A machine-learned model estimated all of the following values to approximate the stated functional; they are not calculations or measurements. Some random noise has been added.

Method: ML-r2SCAN; property: work of adhesion (energy per area to part the interface into relaxed surfaces, leaving the impurity where the energy is lower); structure: rock salt-structured LiCl(110) coated with Pt(111), with Cl at 5.5 atoms per nm² at the boundary (remark: not checked against measurements); value: 0.2 J/m^2.
The ML-HSE06 binding energy (positive if they attract) (between neutral defects) for Zn on Ge's site next to interstitial O in zinc-blende SiGe (F-43m, an ordered alloy) is about 0.9 eV.
The ML-HSE06 data give the binding energy (positive if they attract) (between neutral defects) for Hf_{Si}-Ti_{Si} in diamond cubic Si as 2.17 eV.
The short answer is that the ML-r²SCAN+rVV10 work of separation for a film of Bi(0001) on ruthenium diboride-structured OsB2(110) with B at 2.29 monolayer coverage at the interface (remark: this method has passed no lab check, and failed one on pairs that react) is about 1.0 J/m^2.
The short answer is that the ML-HSE06 pairing energy for neutral pair from neutral constituents (positive = bound) for a defect pair of bismuth at the oxygen position and nickel at the germanium position in rutile GeO2 (P4_2/mnm, #136) is about 3.70 eV.
If you need the binding energy Eb for neutral pair from neutral constituents (energy released on pairing) for substitutional chlorine on the tellurium site complexed with substitutional niobium on the zinc site in zincblende zinc telluride, ML-HSE06 gives about 0.6 eV.
Using ML-r2SCAN, we find that the film-substrate work of separation (including relaxation, with the impurity remaining on the surface where it is more stable) for the Ta(110)/molybdenum disilicide-structured WSi2(101) junction incorporating an amount of Cl equivalent to 1/3 ML (remark: not checked against measurements) is 0.8 J/m^2.
For an overlayer of Cu(111) on rutile-structured IrO2(101) with 14.3 C atoms per square nanometre at the buried interface (remark: not checked against measurements), we find the ML-r2SCAN film-substrate work of separation (including relaxation, with the impurity remaining on the surface where it is more stable) to be about 0.92 J/m^2.
Within the ML-HSE06 approximation, the E_bind (positive means attraction) for neutral defects for the (Ta_{Ge} + Ag_{i}) complex in Ge takes the value about 0.9 eV.
Question: For the Ce(001)/anti-CdI2-structured Ta2C(01-11) interface with P impurities at 1.1e15 cm⁻² (remark: this method has passed no lab check, and failed one on pairs that react), what is the work of separation after relaxation in ML-r²SCAN+rVV10? Answer: 2.3 J/m^2.
Q: What is the ML-HSE06 binding energy for neutral defects (energy cost of separating the pair) for a N interstitial paired with a Pt interstitial in rutile titanium dioxide (P4₂/mnm, #136)? A: 3.7 eV.
Entry for a single Mo interstitial at the boundary between Ge(110) and a film of EuSi2 (ThSi2 type) (remark: an idealized interface): ML-r2SCAN interface segregation energy = about -4.6 eV.
